Machine-learning estimates, not calculations

titanium diboride (0001) [P6/mmm]/thallium bismuth telluride (0001) [R-3m]
functional: ML-r²SCAN+rVV10
remark: this method failed a lab check: work of separation
interface separation energy: 2.32 J/m^2

copper germanium telluride (010) [Imm2]/lanthanum monotelluride (100) [Fm-3m]
functional: ML-r²SCAN+rVV10
interface separation energy: 0.97 J/m^2

SrMg2As2(0001) [P-3m1]/palladium thiophosphate (0001) [P-3m1]
functional: ML-r²SCAN+rVV10
interface separation energy: 0.23 J/m^2

Sc3InN(100) [Pm-3m]/cuprous oxide (110) [Pn-3m]
functional: ML-r²SCAN+rVV10
remark: this method failed a lab check: work of separation
interface separation energy: 2.57 J/m^2

HfMo2(110) [Fd-3m]/strontium oxide (100) [Fm-3m]
functional: ML-r²SCAN+rVV10
remark: this method failed a lab check: work of separation
interface separation energy: 1.65 J/m^2

iron rhodium (100) [Pm-3m]/zirconia(110) [P21/c]
functional: ML-r²SCAN+rVV10
remark: this method failed a lab check: work of separation
interface separation energy: 1.69 J/m^2

CuAu3(100) [Pm-3m]/molybdenum disulfide (0001) [P63/mmc]
functional: ML-r²SCAN+rVV10
remark: this method failed a lab check: work of separation
interface separation energy: 0.97 J/m^2

P6/mmm LaCu2(0001) on P6/mmm Li3N(11-20)
functional: ML-r²SCAN+rVV10
remark: this method failed a lab check: work of separation
interface separation energy: 1.83 J/m^2

Cmcm ScSi(010) on P6/mmm ThNi2(10-11)
functional: ML-r²SCAN+rVV10
interface separation energy: 2.44 J/m^2

interface between iridium(001) and zirconium monosilicide (210)
functional: ML-r²SCAN+rVV10
remark: this method has passed no lab check, and failed one on pairs that react
work of interfacial separation per unit area: 5.15 J/m^2

Im-3m Nb(110) on Fm-3m Xe(100)
functional: ML-r²SCAN+rVV10
remark: this method failed a lab check: work of separation
interface separation energy: 0.19 J/m^2

palladium(100) [Fm-3m]/bismuth metasilicate (110) [Cmc21]
functional: ML-r²SCAN+rVV10
remark: this method failed a lab check: work of separation
interface separation energy: 1.23 J/m^2

interface between palladium(111) and zirconium carbide (110)
functional: ML-r²SCAN+rVV10
remark: this method has passed no lab check, and failed one on pairs that react
work of interfacial separation per unit area: 4.5 J/m^2

Fm-3m LaH2(110) on Fm-3m Co2FeGa(111)
functional: ML-r²SCAN+rVV10
interface separation energy: 2.15 J/m^2

niobium diboride (11-20) [P6/mmm]/YZn(110) [Pm-3m]
functional: ML-r²SCAN+rVV10
interface separation energy: 3.33 J/m^2

ScNi2(111) [Fd-3m]/platinum(110) [Fm-3m]
functional: ML-r²SCAN+rVV10
interface separation energy: 5.55 J/m^2

TiRu(111) [Pm-3m]/hafnium nitride (100) [Fm-3m]
functional: ML-r²SCAN+rVV10
interface separation energy: 3.29 J/m^2

antimony(0001) [R-3m]/beryllium aluminate (100) [Pnma]
functional: ML-r²SCAN+rVV10
remark: this method failed a lab check: work of separation
interface separation energy: 0.51 J/m^2

tungsten(111) [Pm-3n]/GST(0001) [P-3m1]
functional: ML-r²SCAN+rVV10
remark: this method failed a lab check: work of separation
interface separation energy: 3.13 J/m^2

gallium fluoride (0001) [R-3c]/SrCaGe(001) [Pnma]
functional: ML-r²SCAN+rVV10
interface separation energy: 2.72 J/m^2

platinum manganese (101) [P4/mmm]/ditantalum nitride (11-2-1) [P-31m]
functional: ML-r²SCAN+rVV10
interface separation energy: 3.79 J/m^2

Bi2Te2Se(0001) [R-3m]/cadmium sulfide (0001)A [P63mc]
functional: ML-r²SCAN+rVV10
interface separation energy: 0.26 J/m^2

interface between lanthanum(111) and calcium molybdate (112)
functional: ML-r²SCAN+rVV10
remark: this method failed a lab check: a work of adhesion's change between two substrates
work of interfacial separation per unit area: 1.68 J/m^2

I4/mcm Ta2B(001) on Fm-3m KF(100)
functional: ML-r²SCAN+rVV10
remark: this method failed a lab check: work of separation
interface separation energy: 0.43 J/m^2

dicobalt silicide (100) [Pnma]/lead(100) [Fm-3m]
functional: ML-r²SCAN+rVV10
interface separation energy: 2.71 J/m^2

platinum(110) [Fm-3m]/Bi12GeO20(110) [I23]
functional: ML-r²SCAN+rVV10
remark: this method failed a lab check: work of separation
interface separation energy: 1.51 J/m^2

nickel(II) sulfide (11-20) [R3m]/cobalt(10-10) [P63/mmc]
functional: ML-r²SCAN+rVV10
interface separation energy: 2.86 J/m^2

zinc diselenide (110) [Pa-3]/germanium dioxide (110) [P42/mnm]
functional: ML-r²SCAN+rVV10
interface separation energy: 0.97 J/m^2

Cmcm CaAg(111) on Fm-3m BaF2(110)
functional: ML-r²SCAN+rVV10
remark: this method failed a lab check: work of separation
interface separation energy: 0.69 J/m^2

palladium(111) [Fm-3m]/niobium nitride (10-11) [P-6m2]
functional: ML-r²SCAN+rVV10
interface separation energy: 4.46 J/m^2

zirconium nitride (100) [Fm-3m]/Ta5B6(010) [Cmmm]
functional: ML-r²SCAN+rVV10
interface separation energy: 4.46 J/m^2

lead sesquioxide (10-2) [P21/c]/gold(III) oxide (010) [Fdd2]
functional: ML-r²SCAN+rVV10
interface separation energy: 1.75 J/m^2